A machine-learned model estimated all of the following values to approximate the stated functional; they are not calculations or measurements. Some random noise has been added.

In ML-estimated HSE06, the association energy (neutral pair from neutral constituents, isolated defects minus complex) associated with a Be vacancy neighboring Ca incorporated on the Be sublattice in bromellite (beryllium oxide) is 1.3 eV.
The ML-estimated HSE06 data give the interstitial-to-cluster binding energy for an extra S atom between lattice sites held at a vacancy decorated with one Al on adjacent substitutional sites in diamond cubic Si (remark: all defects neutral) as about 4.9 eV.
[ML-estimated r2SCAN] The minimum segregation energy (interface minus semiconductor interior, at the most favourable site) for one Zn atom in an interstitial position located at the Si (110)/NiB (relaxed from COD 9008947) boundary (remark: an idealized interface) is -1.8 eV.
Property: interfacial work of separation; system: Pd (001) on lithiophosphate-type Li₃PO₄ (010) with 6.9 B atoms per square nanometre trapped beneath the film (remark: this method failed a lab check: a work of adhesion's change between two substrates); ML-estimated r2SCAN+rVV10 value: 0.9 J m-2.
Note on the Au (001)-on-scheelite-type LiYF₄ (112) interface carrying a sheet density of 7.1e14 S atoms per cm² (remark: not checked against measurements): relaxed work of separation (cost per unit area of detaching the film, with the impurity on the more favourable face) with ML-estimated r2SCAN is 0.02 J m-2.
At the ML-estimated HSE06 level, the binding energy (positive if they attract) (between neutral defects) for the fluorine-silicon pair (FTe–SiTe) in cadmium telluride CdTe is 1.58 eV.
Our ML-estimated HSE06 estimate of the complex binding energy for neutral defects (isolated defects minus complex) for the Ba–Li complex (Ba_Si–Li_Ge) in zinc-blende SiGe (an ordered alloy) is 3.6 eV.
Note that the ML-estimated HSE06 binding energy Eb (> 0 is attractive) for neutral defects for the chlorine-carbon pair (Cl(O)–C(O)) in wurtzite beryllium oxide is about 5.1 eV.
The ML-estimated HSE06 functional places the binding energy Eb (neutral pair from neutral constituents, isolated defects minus complex) for the Pt–C complex (PtZn–CTe) in TeZn at 1.89 eV.
At the ML-estimated HSE06 level, the interstitial-to-cluster binding energy for the O_i defect trapped by a vacancy decorated with two Se on adjacent substitutional sites in diamond-cubic Ge (Fd-3m) (remark: all defects neutral) is about 1.62 eV.
Evaluating the binding energy (positive if they attract) (between neutral defects) for the Nb_{Ge}–Mn_{Si} complex in zinc-blende SiGe (ordered mixed crystal) with ML-estimated HSE06 gives 2.76 eV.
